# Approximate values from a learned model for known or invented materials

When amorphous Ge0.45Se0.22Ba0.18Te0.15 is calculated with ML-r2SCAN+rVV10 (remark: a learned potential made the glass), the Young's modulus is 33.5 GPa.
When BaMg5Sn2 in Immm, orthorhombic is calculated with ML-DFT (r2SCAN), the predicted electronic band gap is 0.00 eV.
We ran ML-r2SCAN+rVV10 on a neutral V_Ag center in Ag2PbBeS4 in I-4, tetragonal (Ag-rich conditions) and found that its defect formation enthalpy ΔHf is 1.00 eV.
We ran ML-r2SCAN+rVV10 on F-43m AlAs(110) on P42/nmc ZrO2(001) (remark: this method failed a lab check) and found that its work of separation W_sep is 1.06 J/m².